amorphous As58Se42
functional: ML-r²SCAN with HSE06's shift
remark: a learned potential made the glass; this method failed a lab check
predicted E_Tauc: 1.31 eV

RhSi (Pnma), (011) surface
functional: ML-RPBE
E_ads of COOH (RPBE): -0.77 eV

Nb7Li6 (C2/m, No. 12)
functional: ML-r2SCAN meta-GGA
predicted band gap E_g: 0.00 eV

orthorhombic Cr3C2(001)/cubic Na3OCl(100) contact
functional: ML-r²SCAN+rVV10 with HSE06 band edges
remark: this method failed a lab check
n-type barrier height: 0.13 eV